Machine-learning estimates, not calculations

Compound, Method, Remark, Work of separation (WoS) [J/m2]
Cd(101̄0) on top of PtTe(0001), surrogate r2SCAN+rVV10, -, 0.75
P6/mmm LaZn5(0001) on Pnma GdScO3(110), surrogate r2SCAN+rVV10, this method failed a lab check: work of separation, 1.54
SrO(100) on top of NaCl(100), surrogate r2SCAN+rVV10, -, 0.36
InBr(010) on top of ZnF₂(100), surrogate r2SCAN+rVV10, -, 0.41
P63/mmc Re(10-11) on Fd-3m LuRh2(100), surrogate r2SCAN+rVV10, -, 4.47
YCuO₂(112̄0) on top of BeTe(110), surrogate r2SCAN+rVV10, -, 0.76
Re(0001) on top of Au(110), surrogate r2SCAN+rVV10, -, 3.05
Cu₃TaS₄(110) on top of BiOF(001), surrogate r2SCAN+rVV10, -, 0.46